Estimates from a network trained on simulations

Crystal & Space group & Method & Elastic modulus [GPa] \\
\hline
orthorhombic ordered Cd0.8Zn0.2Se & Cmc21 & ML-r²SCAN+rVV10 & 46 \\